Sr4ScMn3ZnRe8Si3 (P63/mmc) | ML-r²SCAN | plasma frequency 2.09 eV
monoclinic ZnIn₂Se₂S₂ (C2) | ML-HSE | estimated band gap 2.13 eV
a-FeCoB (atomic ratio Fe:Co:B = 53:18:29) | ML-r²SCAN (remark: a learned potential made the glass; the modulus is about 15% above a fully relaxed glass's) | modulus of elasticity 200 GPa
monoclinic BaCdP₄O₁₂ (P2₁/c) | ML-HSE | optical permittivity ε_opt 2.55